Estimates, from a fitted model

# ML-estimated highest zone-center phonon frequency [cm⁻¹]; ML-estimated bulk modulus [GPa]; ML-estimated elastic modulus [gigapascals]; ML-estimated Debye temperature θ_D [kelvin]; ML-estimated melting temperature T_m [K]
SiGeSe4 443, 24, 36, 202, 990
P-3m1 Ag2PtC2 1282, 110, 90, 234, 1200
Ca2Sr3TeTi4O15 831, 140, 200, 507, 1800
LiBr0.92Cl0.08 198, 27, 40, 264, 800
Cs0.25Eu0.75 107, 6.8, 10, 86.1, 800
P4/mmm AuB2Rb 1293, 41, 58, 218, 1300
LaSBi 239, 66, 79, 213, 1600
WC2 862, 400, 675, 758, 3000
NCl3 995, 6.8, 11, 160, 190
RbLi2Cl6C3 1127, 14, 16, 197, 490
KYMo2O6 779, 160, 200, 514, 1700
Eu2PtC2 978, 78, 90, 233, 1700
Ge0.43Sn0.57 245, 57, 72, 252, 650
Cu3Bi6O10I 623, 50, 62, 213, 1200
K4Bi2CdCl12 281, 19, 22, 172, 770
P0.75Se0.25 524, 19, 32, 233, 700
Ba2MnMoS6 459, 48, 56, 247, 1400
Ca0.75Eu0.25ZrO3 742, 150, 210, 558, 2400
KCSeS 1228, 14, 17, 170, 570
Ag2PtS3 356, 60, 45, 182, 980
Ho0.94Zn0.06Se 197, 80, 90, 228, 2200
KNaWO4 931, 34, 45, 280, 1100
NiMnP2O7 1205, 100, 140, 542, 1400
CuC2Ga3 787, 110, 150, 423, 1100
Ge0.79Sn0.21 278, 69, 90, 307, 810
Rb2Gd2Si3O10 1017, 69, 90, 380, 1600
Rb2Cu(MoO4)2 971, 33, 43, 256, 1100
In0.188Sn0.4Rh0.012Pb0.4Te 48.3, 39, 56, 173, 1000
Fe(BrO3)3 890, 33, 45, 266, 580
Tb2Pb2O7 663, 160, 190, 373, 1800
Dy2Se3 210, 71, 80, 235, 1900
Cmcm SrIr0.76Pt0.24O3 693, 160, 130, 330, 1700